Machine-learning estimates, not calculations

According to estimated r2SCAN+rVV10, cubic Na2Se (110) with a perovskite NdScO3 (100) overlayer has a work of separation of 0.8 J/m².

At the estimated r2SCAN+rVV10 level, R-3c AlF3(10-11) on Cmc21 Si2N2O(010) shows a work of separation of 1.5 J/m².

At the estimated r2SCAN+rVV10 level, cubic Ta3Al2C (110) with a tetragonal Ti5Se4 (100) overlayer shows a work of separation of 1.5 J/m².

According to estimated r2SCAN+rVV10, orthorhombic SrSn (111) with a C15 NdPt2 (110) overlayer has a work of separation of 2 J/m².

According to estimated r2SCAN+rVV10, Pm-3m LuPd(110) on C2/c Ta2O5(100) (remark: this method failed a lab check: work of separation) has a work of separation of 2 J/m².

At the estimated r2SCAN+rVV10 level, B2 YAg (110) with a tetragonal FePd (101) overlayer shows a work of separation of 3.1 J/m².

At the estimated r2SCAN+rVV10 level, monoclinic In2Ge2O7 (010) with a tetragonal WSi2 (001) overlayer (remark: this method failed a lab check: work of separation) shows a work of separation of 2.6 J/m².

At the estimated r2SCAN+rVV10 level, tetragonal AgInSe2 (110) with a cubic TbHg (110) overlayer (remark: this method failed a lab check: work of separation) shows a work of separation of 1.6 J/m².

At the estimated r2SCAN+rVV10 level, trigonal MgI2 (0001) with an orthorhombic Pt2Ge3 (001) overlayer (remark: this method failed a lab check: work of separation) shows a work of separation of 0.3 J/m².

At the estimated r2SCAN+rVV10 level, Im-3m Na(110) on F-43m GaP(100) (remark: this method failed a lab check: work of separation) shows a work of separation of 1.5 J/m².

At the estimated r2SCAN+rVV10 level, Fd-3m ZrW2(110) on I4/mmm Ba3In2O6(001) (remark: this method failed a lab check: work of separation) shows a work of separation of 2.1 J/m².

At the estimated r2SCAN+rVV10 level, tetragonal Hf2Ge (211) with a monoclinic Pt6Si5 (001) overlayer shows a work of separation of 3.5 J/m².

According to estimated r2SCAN+rVV10, monoclinic Sc2Si2O7 (110) with a bcc V (110) overlayer (remark: this method failed a lab check: work of separation) has a work of separation of 1.7 J/m².

According to estimated r2SCAN+rVV10, cubic TiW (110) [bcc (110)] with a tetragonal Zr5Te4 (110) overlayer has a work of separation of 2.2 J/m².

At the estimated r2SCAN+rVV10 level, the TaC (110) (rock salt structure)–Ga (010) interface (remark: this method has passed no lab check, and failed one on pairs that react) shows a work of separation of 3 J/m².

According to estimated r2SCAN+rVV10, TiSi2 (010) (Cmcm) with a cubic Nb3Sn (100) overlayer has a work of separation of 3.4 J/m².

According to estimated r2SCAN+rVV10, P4/mmm FePt(100) on P-3m1 SnSe2(0001) (remark: this method failed a lab check: work of separation) has a work of separation of 2.3 J/m².

At the estimated r2SCAN+rVV10 level, Pm-3m SrHg(110) on I-42d AgGaS2(103) (remark: this method failed a lab check: work of separation) shows a work of separation of 1.7 J/m².

At the estimated r2SCAN+rVV10 level, Cmcm HfSi2(021) on Fd-3m SrPd2(110) shows a work of separation of 3.1 J/m².

At the estimated r2SCAN+rVV10 level, orthorhombic SrHfO3 (001) with a tetragonal Pt3Ge (112) overlayer (remark: this method failed a lab check: work of separation) shows a work of separation of 1.5 J/m².

According to estimated r2SCAN+rVV10, orthorhombic YSi (010) with an orthorhombic ScGe (010) overlayer has a work of separation of 1.6 J/m².

At the estimated r2SCAN+rVV10 level, Pm-3m HoRh(100) on Fm-3m NbN(100) shows a work of separation of 2.9 J/m².

According to estimated r2SCAN+rVV10, R-3c InBO3(10-11) on R-3c Cr2O3(01-12) has a work of separation of 1.3 J/m².

According to estimated r2SCAN+rVV10, Pm-3n Nb3Sn(100) on Pm-3m YbIn(100) has a work of separation of 3 J/m².